Properties predicted by machine learning for real and hypothetical materials (not calculations).

formula & symmetry & method & daylight transmission at 10 nm thickness [%] \\
\hline
cubic MgPt$_6$Au & Fm-3m, No. 225 & ML-DFT (r2SCAN) & 23.6 \\
orthorhombic Sr$_3$Al$_{11}$ & Cmme, No. 67 & ML-DFT (r2SCAN) & 14.3 \\